According to ML-r2SCAN+rVV10 with HSE06 band edges, scheelite-structured LiYF$_{4}$(112) with a Cu$_{3}$Au(111) overlayer has an n-type Schottky barrier of 4.36 eV.
At the ML-r2SCAN+rVV10 with HSE06 band edges level, Ca-terminated orthorhombic perovskite-structured CaZrO$_{3}$(010) with a TiAl(101) overlayer shows an n-type Schottky barrier of 1.00 eV.